Crystal & Symmetry & Case & Functional & Result \\
\hline
Ca2 Cr1 F18 H2 Mo2 & C2/m & - & ML-r2SCAN+U & bulk modulus K 29.8 GPa \\
Nb2CS2/1L-MoTe2 contact & - & - & ML-r2SCAN+rVV10 & ideal work of separation (unrelaxed) 0.36 J m⁻² \\
rubidium niobium fluoride Rb2NbF7 & C2/c & (001) face, from the bulk band edges & ML-r²SCAN & valence band maximum below the vacuum level 8.71 eV \\
Au (111)/1L-BiOI contact & - & - & ML-r2SCAN+rVV10 & ideal work of separation (unrelaxed) 0.43 J m⁻² \\